These calculated values have been blurred a little, so none is exact.

The approximate r2SCAN+rVV10 with HSE06 band edges value of the Φ_Bn for Im-3m Mo(110) on I4/mmm Bi2O2Se(112) (remark: this method failed a lab check: a barrier's change between two metals on one substrate) is about -0.66 eV.
In the case of the antimony(0001)/lanthanum indate (010) interface, the Φ_Bn from approximate r2SCAN+rVV10 with HSE06 band edges is 1.2 eV.
We report the approximate r2SCAN with hybrid band edges conduction band offset (CBO, the insulator minus the semiconductor) for the Dy₂Zr₂O₇–monolayer molybdenum disulfide interface (remark: a learned potential made the glass; this method failed its lab check; 4f levels left out) as 2.9 eV.
For tin(110)/germanium selenide (100) (remark: this method failed a lab check: a barrier's change between two metals on one substrate), we find the approximate r2SCAN+rVV10 with HSE06 band edges Φ_Bn to be 0.80 eV.
At the approximate r2SCAN with hybrid band edges level, the conduction band offset (CBO, the insulator minus the semiconductor) for the B₀.₈Ti₀.₂O₁.₆–gallium nitride interface (remark: a learned potential made the glass; this method failed a lab check: barrier for electrons) is about 2.1 eV.
For the Si₀.₅Ti₀.₅O₁.₂₂N₀.₅₂–4H-SiC interface (remark: a learned potential made the glass; this method failed a lab check: barrier for electrons), the conduction band offset (CBO, the insulator minus the semiconductor) at the approximate r2SCAN with hybrid band edges level of theory is about 0.79 eV.
The Φ_Bn that approximate r2SCAN+rVV10 with HSE06 band edges assigns to LiPb(11-20)/zinc orthostannate (010) [spinel (110)] (remark: this method failed a lab check: a barrier's change between two metals on one substrate) is about 0.45 eV.
In approximate r2SCAN with HSE06 band edges, the Φ_Bn associated with aluminum phosphide (001) contacted by VPd₂ (remark: this method failed its lab check) is 1.4 eV.
For bismuth(0001)/barium aluminate (0001) (remark: this method failed a lab check: a barrier's change between two metals on one substrate), the approximate r2SCAN+rVV10 with HSE06 band edges Φ_Bn is about 2.44 eV.
Approximate r2SCAN with HSE06 band edges | zinc selenide (001) contacted by gadolinium (remark: this method failed a lab check: a barrier's change between two contacts on one III–V crystal; this method failed a lab check: a barrier's change between two nitrides or other such compounds on Si or Ge; 4f levels left out) | Φ_Bn | about 0.29 eV
With the approximate r2SCAN+rVV10 with HSE06 band edges functional, the Φ_Bn for NbAu₂(11-20)/Ba₃As₁₄(010) (remark: this method failed a lab check: a barrier's change between two metals on one substrate) works out to about 1.45 eV.
The approximate r2SCAN+rVV10 with HSE06 band edges number for the Φ_Bn of tantalum diboride (0001)/copper(I) bromide (110) (remark: this method failed a lab check: a barrier's change between two metals on one substrate) is 1.47 eV.
We report the approximate r2SCAN with HSE06 band edges Φ_Bn for Sr on AlAs(001) (remark: this method failed a lab check: a barrier's change between two contacts on one III–V crystal; this method failed a lab check: a barrier's change between two nitrides or other such compounds on Si or Ge) as 0.75 eV.
For zinc selenide (001) contacted by LaGa₂ (remark: this method failed its lab check), we find the approximate r2SCAN with HSE06 band edges Φ_Bn to be about 0.4 eV.
In the approximate r2SCAN with hybrid band edges description of the La₀.₇Ti₀.₃ON₀.₄₃–gallium nitride interface (remark: a learned potential made the glass; this method failed a lab check: barrier for electrons), the conduction band offset (CBO, the insulator minus the semiconductor) is 0.44 eV.
For ScRh on InGaAs2(001) (remark: this method failed its lab check), the Φ_Bn at the approximate r2SCAN with HSE06 band edges level of theory is -0.53 eV.
